Estimates, from a fitted model

For each compound: ML-estimated fundamental gap [eV]; ML-estimated Debye temperature [K]; ML-estimated total thermal conductivity [W/(m K)]; ML-estimated volume per atom [Å³ per atom]; ML-estimated electronic dielectric constant
CdPd2I4 1.75 110 1.0 32.1 6.4
Rb6TeBr4 (space group No. 128) 3.60 130 0.8 42.3 2.64
NaInTe0.6Se1.4 2.15 170 0.9 28.2 6.1
NiGeS0.92O0.08 0.49 410 3.9 14.93 22.0
Zn0.85Hg0.15Te 1.52 200 1.9 28.7 7.9
K6Rb2Nd2TeBr18 3.09 140 0.38 36.4 3.02
In0.53Ga0.37Al0.1P0.04As0.96 1.00 280 4.5 25.1 11.0
SrMnN3 0.94 400 4.5 13.35 8.8